Surrogate-model predictions

Crystal, Functional, Work of separation [J/m²]
cubic LaNi2 (111) on orthorhombic ZrSi (010), estimated r2SCAN+rVV10, 2.4